Machine-learning estimates, not calculations

| Crystal | Method | Work of separation W_sep [J/m2] |
|---|---|---|
| VTc(110) grown on TaSb2(20-1) | ML-r2SCAN+rVV10 | 2.87 |
| SiO2(001) [P41212] grown on Sb2TeSe2(0001) | ML-r2SCAN+rVV10 | 0.61 |
| Pm-3m Na3OCl(110) on P42/ncm AuI(001) | ML-r2SCAN+rVV10 | 0.37 |
| VNi3(001) grown on PdGe(011) | ML-r2SCAN+rVV10 | 3.26 |
| LuNiSb(110) grown on CuPN2(101) | ML-r2SCAN+rVV10 | 2.6 |
| YCo5(11-21) grown on HgIn(01-12) | ML-r2SCAN+rVV10 | 2.65 |
| P-4m2 InGaAs2(100) [zincblende (110)] on I-4 ZnIn2Te4(100) | ML-r2SCAN+rVV10 | 0.52 |
| ScAlCO(01-12) grown on RuIn3(001) | ML-r2SCAN+rVV10 | 0.96 |